A fitted model's guesses for possibly hypothetical materials (not calculations).

a ZnS0.0625Te0.9375/InAs0.5P0.5 heterostructure, strained to ZnTe (001) was studied in ML-HSE06 + SOC (remark: this method failed a lab check), where its electron barrier from ZnS0.0625Te0.9375 into InAs0.5P0.5 equals -1.23 eV.
an AlSb/In0.5Al0.5As0.5Sb0.5 heterostructure, strained to InP (001) was studied in ML-HSE06 + SOC (remark: this method failed a lab check), where its electron barrier from AlSb into In0.5Al0.5As0.5Sb0.5 equals -0.11 eV.
Within ML-HSE06 + SOC, an In0.375Al0.625As0.25Sb0.75/In0.5Al0.5As0.9375Sb0.0625 heterostructure, strained to GaAs (110) (remark: this method failed a lab check) is found to have an electron barrier from In0.375Al0.625As0.25Sb0.75 into In0.5Al0.5As0.9375Sb0.0625 of 0.10 eV.
Within ML-HSE06 + SOC, a Zn0.5Cd0.5S/Hg0.0625Zn0.9375Se0.9375Te0.0625 heterostructure, strained to Ge (001) (remark: this method failed a lab check) is found to have an electron barrier from Zn0.5Cd0.5S into Hg0.0625Zn0.9375Se0.9375Te0.0625 of 0.20 eV.
Within ML-HSE06 + SOC, a Hg0.3125Cd0.4375Mg0.25S/Hg0.3125Zn0.6875S0.75Te0.25 heterostructure, strained to GaAs (001) (remark: this method failed a lab check) is found to have an electron barrier from Hg0.3125Cd0.4375Mg0.25S into Hg0.3125Zn0.6875S0.75Te0.25 of 0.27 eV.
Within ML-HSE06 + SOC, a GaAs0.8125P0.1875/ZnSe0.3125Te0.6875 heterostructure, strained to InP (001) (remark: this method failed a lab check) is found to have an electron barrier from GaAs0.8125P0.1875 into ZnSe0.3125Te0.6875 of 0.70 eV.
an In0.75Ga0.25P/GaAs heterostructure, strained to GaAs (001) was studied in ML-HSE06 + SOC (remark: this method failed a lab check), where its electron barrier from In0.75Ga0.25P into GaAs equals 0.05 eV.
Within ML-HSE06 + SOC, a Zr0.75Ge0.25/Ge heterostructure, strained to Si (110) (remark: this method failed a lab check) is found to have an electron barrier from Zr0.75Ge0.25 into Ge of 0.10 eV.
Within ML-HSE06 + SOC, a CdS0.125Te0.875/Hg0.6875Mg0.3125Te heterostructure, strained to CdTe (001) (remark: this method failed a lab check) is found to have an electron barrier from CdS0.125Te0.875 into Hg0.6875Mg0.3125Te of -0.40 eV.
Within ML-HSE06 + SOC, an In0.1875Al0.8125P/In0.3125Ga0.6875As heterostructure, strained to AlP (110) (remark: this method failed a lab check) is found to have an electron barrier from In0.1875Al0.8125P into In0.3125Ga0.6875As of -0.04 eV.
an In0.125Ga0.875N/In0.25Al0.3125Ga0.4375N heterostructure, strained to GaN (0001) was studied in ML-HSE06 + SOC (remark: this method failed a lab check), where its electron barrier from In0.125Ga0.875N into In0.25Al0.3125Ga0.4375N equals 0.05 eV.
an In0.375Ga0.625As/In0.3125Ga0.6875P heterostructure, strained to GaAs (110) was studied in ML-HSE06 + SOC (remark: this method failed a lab check), where its electron barrier from In0.375Ga0.625As into In0.3125Ga0.6875P equals 0.48 eV.